A machine-learned model estimated all of the following values to approximate the stated functional; they are not calculations or measurements. Some random noise has been added.

The ML-estimated r2SCAN prediction for the relaxed adhesion energy (work per area to split the interface, minimized over which surface keeps the impurity) of a layer of K(110) on a substrate of Sc-ended aluminium diboride-type ScB2(0001) with N at 0.50 monolayer coverage sandwiched between them (remark: not checked against measurements) is 0.68 J/m².
The ML-estimated r2SCAN+rVV10 functional places the relaxed interfacial work of separation for a layer of TiN(001) on a substrate of ReB2(11-20) (rhenium diboride structure) with 1.2e15 Mg atoms per square centimetre sandwiched between them (remark: this method has passed no lab check, and failed one on pairs that react) at 1.7 J/m².
ML-estimated r2SCAN+rVV10 puts the work of separation (relaxed separated slabs minus the joined interface, per unit area, with the impurity on its preferred side) for the interface between Mo(110) and Mo-ended SrMoO3(001) (cubic perovskite structure) containing C at 1 monolayer coverage (remark: this method has passed no lab check, and failed one on pairs that react) at 1.8 J/m2.
Here the work of adhesion (energy per area to part the interface into relaxed surfaces, leaving the impurity where the energy is lower) for the Ta(110)/rock salt-type NaCl(001) junction incorporating O at 7.1 atoms per nm² (remark: this method failed a lab check: a work of adhesion's change between two substrates) is given by ML-estimated r2SCAN+rVV10 as about 0.3 J/m2.
The ML-estimated r2SCAN+rVV10 result for the relaxed work of separation of C54-type TiSi2(111) covered first with F at 12.6 atoms per nm² and then with Al3Sc(111) (remark: this method has passed no lab check, and failed one on pairs that react) is about 0.9 J/m².
The work of separation after relaxation that ML-estimated r2SCAN+rVV10 assigns to the Nb(110)-on-LiTaO3(10-10) (lithium niobate structure) interface carrying S at 9.9 atoms per nm² (remark: this method failed a lab check: a work of adhesion's change between two substrates) is 0.4 J/m².
Going by ML-estimated r2SCAN, the relaxed work of separation (impurity left on the energetically preferred surface) for a film of W(110) on MgO(110) (rock salt structure) with F at a dose of 1.3e15 cm^-2 at the interface (remark: not checked against measurements) should be 1.0 J/m².
Applied to an interface holding a sheet density of 7.2e14 S atoms per cm² between Sn(100) and WB(110) (α-MoB structure) (remark: this method has passed no lab check, and failed one on pairs that react), ML-estimated r2SCAN+rVV10 gives the relaxed work of separation (cost per unit area of detaching the film, with the impurity on the more favourable face) as 0.4 J/m2.
We consider the interface between In(101) and RuSi(110) (caesium chloride structure) containing 3.7e14 N atoms per square centimetre (remark: this method has passed no lab check, and failed one on pairs that react), for which the ML-estimated r2SCAN+rVV10 relaxed adhesion energy (work per area to split the interface, minimized over which surface keeps the impurity) is 1.49 J/m².
Applied to the Cr(110)/Ta-ended TaN(0001) (tungsten carbide structure) boundary decorated with 2.7e14 B atoms per square centimetre (remark: not checked against measurements), ML-estimated r2SCAN gives the relaxed film-substrate work of separation as about 6.6 J/m².
Within the ML-estimated r2SCAN+rVV10 approximation, the relaxed adhesion energy (work per area to split the interface, minimized over which surface keeps the impurity) for CuZn(110)/Ni2B(101) (CuAl2 structure) with 9.4e14 atoms/cm² of O between film and substrate (remark: this method has passed no lab check, and failed one on pairs that react) takes the value about 1.3 J/m².
The ML-estimated r2SCAN value of the relaxed adhesion energy (work per area to split the interface, minimized over which surface keeps the impurity) for Al3Sc(111) in contact with Al-ended 211 MAX-type V2AlC(0001) across an interface containing 1/2 ML of Si (remark: not checked against measurements) is about 1.4 J/m².
For rutile-type RuO2(100) covered first with Mn at a dose of 8.4e14 cm^-2 and then with Pd(001) (remark: not checked against measurements), we find the ML-estimated r2SCAN relaxed film-substrate work of separation to be 2.3 J/m2.
Going by ML-estimated r2SCAN+rVV10, the relaxed film-substrate work of separation for the W(110)/TiSi-ended Mn5Si3-type Ti5Si3(10-11) stack with 11.5 S atoms per square nanometre between the layers (remark: this method has passed no lab check, and failed one on pairs that react) should be 2.18 J/m².
The table lists the ML-estimated r2SCAN film-substrate work of separation (including relaxation, with the impurity remaining on the surface where it is more stable) for an overlayer of Co(0001) on rutile-type TiO2(100) with Cl at a coverage of 1/2 ML at the buried interface (remark: not checked against measurements) as 0.23 J/m².
Our ML-estimated r2SCAN+rVV10 estimate of the relaxed separation work (lower of the values for leaving the impurity on the film or on the substrate) for Al(111) deposited over F at 1/2 monolayer coverage on C49-type HfSi2(101) (remark: this method has passed no lab check, and failed one on pairs that react) is 1.1 J/m².
The ML-estimated r2SCAN result for the work of separation (relaxed separated slabs minus the joined interface, per unit area, with the impurity on its preferred side) of the interface between Rh(001) and zircon-type ScPO4(100) containing 6.1 atoms of H per square nanometre (remark: not checked against measurements) is 0.5 J/m².
The work of separation after relaxation that ML-estimated r2SCAN assigns to the Al(111)-on-Si3N4(10-10) (β-silicon nitride structure) interface carrying F at 10.2 atoms per nm² (remark: not checked against measurements) is 2.4 J/m².
